A fitted model's guesses for possibly hypothetical materials (not first-principles results):

Formula & Symmetry & Functional & Poisson ratio \\
\hline
rhombohedral Sn$_{3}$As$_{2}$Te$_{6}$ & R$\bar{3}$m, no. 166 & ML-r²SCAN+rVV10 & 0.23 \\
hexagonal palladium platinum telluride PdPt$_{2}$Te$_{3}$ & P6$_{3}$/mmc, no. 194 & ML-r²SCAN+rVV10 & 0.38 \\
orthorhombic Ge$_{3}$PtO$_{8}$ & Pmm2, no. 25 & ML-DFT-r2SCAN & 0.28 \\
Sb4Sr2Bi & C2/m & ML-DFT-r2SCAN & 0.31 \\